Estimated by a model fitted to DFT

We ran surrogate r2SCAN+rVV10 on CdTe (111)A covered by NdPt2 (111) (remark: this method failed a lab check: work of separation) and found that its work of separation is 1.8 J/m2.
When ferroelectric orthorhombic ZrO2 (110) covered by HfMo2 (110) is calculated with surrogate r2SCAN+rVV10 (remark: this method failed a lab check: work of separation), the work of separation is 3 J/m2.